Machine-learning estimates, not calculations

rhombohedral Sb(0001) covered by tetragonal CoGa3(111) | ML-r²SCAN+rVV10 | ideal work of separation: 0.9 J m-2
cubic Pb(100) covered by tetragonal CuAu(001) | ML-r²SCAN+rVV10 | ideal work of separation: 2.1 J m-2